Provenance: each value below was estimated by a machine-learned model emulating the named method, and none was calculated or measured. Some random noise has been added.

Evaluating the relaxed work of adhesion for MgGa2O4 (001) coated with Ru (0001), with 3/4 ML of F at the boundary (remark: this method failed a lab check: a work of adhesion's change between two substrates) with surrogate r2SCAN+rVV10 gives 0.7 J m⁻².
This section concerns Rh (001) deposited over Mg at a dose of 3.2e14 cm^-2 on 4H-type SiC (10-10) (remark: not checked against measurements), whose relaxed separation work (lower of the values for leaving the impurity on the film or on the substrate) in surrogate DFT (r2SCAN) is 3.3 J m⁻².
With exchange and correlation described by surrogate DFT (r2SCAN), the relaxed work of separation (cost per unit area of detaching the film, with the impurity on the more favourable face) for an overlayer of Pd (111) on SrSnO3 (001) with a sheet density of 5.4e14 F atoms per cm² at the buried interface (remark: not checked against measurements) is 1.93 J m⁻².
For a system consisting of a layer of W (110) on a substrate of CaF2 (111) with 2.6 Cl atoms per square nanometre sandwiched between them (remark: not checked against measurements), the surrogate DFT (r2SCAN) work of separation (relaxed, with the impurity staying on whichever surface gives the lower energy) is 0.1 J m⁻².
The short answer is that the surrogate r2SCAN+rVV10 relaxed adhesion energy (work per area to split the interface, minimized over which surface keeps the impurity) for a film of Cu (111) on LaGaO3 (100) with S impurities at 3.1e14 cm⁻² at the interface (remark: this method failed a lab check: a work of adhesion's change between two substrates) is 1.0 J m⁻².
With surrogate DFT (r2SCAN), the work of separation after relaxation for Pt (001)/baddeleyite-type HfO2 (-111) with 0.94 ML of Cl between film and substrate (remark: not checked against measurements) is 0.7 J m⁻².
At the surrogate DFT (r2SCAN) level, the relaxed work of separation (impurity left on the energetically preferred surface) for ZrN (001) coated with Ag (001), with an amount of S equivalent to 1 ML at the boundary (remark: not checked against measurements) is 0.8 J m⁻².
